Estimates from a network trained on simulations for possibly hypothetical materials (not simulated directly):

Task: estimate the ML-r²SCAN+rVV10 result for La₀.₆Si₀.₃₄Ca₀.₀₆O₁.₁₅N₀.₃₃ glass (remark: a learned potential made the glass).
Answer: energy of formation -3.1 eV atom⁻¹